Estimated by a model fitted to DFT

* tetragonal RbN3(001) covered by hexagonal LaGa2(10-12): estimated r2SCAN+rVV10 (remark: this method failed a lab check: work of separation) work of separation per unit area 0.77 J/m^2
* tetragonal CsN3(110) covered by cubic Rb2SnCl6(110): estimated r2SCAN+rVV10 work of separation per unit area 0.12 J/m^2
* orthorhombic Ni2Si(101) covered by cubic TiW(100) [bcc (100)]: estimated r2SCAN+rVV10 work of separation per unit area 4.44 J/m^2
* hexagonal YB2(10-11) covered by A15 W(100): estimated r2SCAN+rVV10 work of separation per unit area 4.29 J/m^2